Values estimated by a neural network for real and hypothetical materials (not calculations)

compound  theory  remark  Ec − EF at the interface [eV]
Lu5Si3/cadmium telluride (001)  ML-r2SCAN with HSE06 band edges  this method failed a lab check  0.13
C49-TiSi2/AlGaN2(10-10)  ML-r2SCAN with HSE06 band edges  this method failed a lab check  1.33
scandium trialuminide/diamond(001)  ML-r2SCAN with HSE06 band edges  this method failed a lab check  4.06
ZrCu5 on Si(111), with segregated Se  ML-r2SCAN with HSE06 band edges  this method failed a lab check  0.33
Pt5Ga3/gallium nitride (10-10)  ML-r2SCAN with HSE06 band edges  this method failed a lab check  1.14
TiPt8/boron arsenide (001)  ML-r2SCAN with HSE06 band edges  this method failed a lab check  1.32
NbSn2/3C-SiC(001)  ML-r2SCAN with HSE06 band edges  this method failed a lab check  0.42
YAu/4H-SiC(0001)  ML-r2SCAN with HSE06 band edges  this method failed a lab check  1.39
Sc3CoC4 on 6H-SiC(000-1)  ML-r2SCAN with HSE06 band edges  this method failed a lab check  0.81
PdSn3/silicon(111)  ML-r2SCAN with HSE06 band edges  this method failed a lab check  0.69
Ag3In/aluminum nitride (0001)  ML-r2SCAN with HSE06 band edges  this method failed a lab check  2.10
potassium/4H-SiC(000-1)  ML-r2SCAN with HSE06 band edges  this method failed a lab check  3.13